# Predictions of a model fitted to DFT for possibly hypothetical materials (not calculations)

[ML-r2SCAN+rVV10 with HSE06 band edges] Sc2Te3 in Fddd, Ba on Sc's site, in the growth that favours it most (remark: further charges may be stable): midgap formation energy = 1.6 eV
[ML-r2SCAN with HSE06 band edges] tetragonal Ag2MgGeS4 in No. 82, point defect Li_Mg, in the growth regime where the defect forms most readily (remark: further charges may be stable): midgap formation energy = 0.0 eV
[ML-r2SCAN with HSE06 band edges] monoclinic Rb3Li21Mg4O16 in No. 6, point defect V_O, in the growth regime where the defect forms most readily (remark: further charges may be stable): midgap formation energy = 1.4 eV
[ML-r2SCAN with HSE06 band edges] AgVO2(SeO3) in Pbcm, Ag vacancy, in the growth that favours it most (remark: further charges may be stable): midgap formation energy = 0.6 eV
[an ML model of the study of a defect (r2SCAN, against HSE06's band edges)] orthorhombic CdSiN2 in No. 33, point defect Rh_Si (remark: further charges may be stable): ΔHf of the defect at EF = E_VBM + Eg/2 in its most favorable growth limit = 5.3 eV
[ML-r2SCAN with HSE06 band edges] monoclinic GaTaO4 in No. 12, point defect Te_Ga, in the growth regime where the defect forms most readily (remark: further charges may be stable): midgap formation energy = 1.0 eV
[an ML model of the study of a defect (r2SCAN, against HSE06's band edges)] rhombohedral La3YO6 in No. 148, point defect Al_i (remark: further charges may be stable): ΔHf of the defect at EF = E_VBM + Eg/2 in its most favorable growth limit = -0.7 eV
[ML-r2SCAN with HSE06 band edges] tetragonal Mg2B24C in No. 118, point defect H_i, in the growth regime where the defect forms most readily (remark: further charges may be stable): midgap formation energy = 2.3 eV